ML estimates for possibly hypothetical materials (not first-principles results).

## CaLaO₆SbSr [P-1]
ML-r2SCAN results
G: 63 GPa